Estimates, from a fitted model

For each compound: ML-estimated Debye characteristic temperature [kelvins]; ML-estimated modulus of compression [GPa]; ML-estimated thermal conductivity [W/m·K]; ML-estimated enthalpy of formation from the elements [eV/atom]; ML-estimated melting point [K]
cubic MgSnTeSe [Fm-3m]: 206, 39.4, 1.0, -0.74, 1120
PrPt3Al: 256, 148, 20, -1.07, 1859
Mn2.565Cu0.135Ga: 387, 108, 8, -0.17, 1312
DyRh2IrGa2: 334, 176, 22, -0.79, 1809
Mn13Gd: 407, 113, 5.8, -0.06, 1553
Ca2Mn2CuAs2O2: 281, 68, 2.4, -1.55, 1492
NiS1.36Se0.64: 354, 81, 4.2, -0.40, 1080
RuSe1.4O0.6: 403, 168, 6.7, -0.69, 1529
Lu2InPt2: 204, 115, 23, -1.08, 1883
GdSSn: 235, 62, 11, -1.52, 1591
TbCrGe3: 277, 90, 4.0, -0.48, 1348
CaEuFe4As2P2: 324, 72, 2.5, -0.76, 1472
Si6Ir4Pd7: 302, 210, 16, -0.64, 1595
SmInCu4: 298, 104, 1.9, -0.29, 1240
Zr3Si: 312, 115, 6.6, -0.63, 2060
trigonal Cu5Ba2O6 [P-31m]: 291, 69, 3.0, -1.41, 1446
monoclinic Ba2SiSe2O2 [P21/m]: 228, 44.0, 1.3, -2.59, 1519
ONi2B2Si: 578, 189, 20, -0.77, 1530
LuMn2Al20: 471, 94, 20, -0.17, 1163
Fe5Ge2: 382, 139, 12, -0.10, 1405
Nb0.34Ta0.66Se2: 206, 47.9, 4.9, -0.93, 1606
NdPPt: 263, 129, 9, -1.42, 1962
Dy4CoCd: 201, 59, 0.8, -0.26, 1114
Pr0.94Ho0.06Ni0.79Bi1.98: 190, 75, 9, -0.66, 1363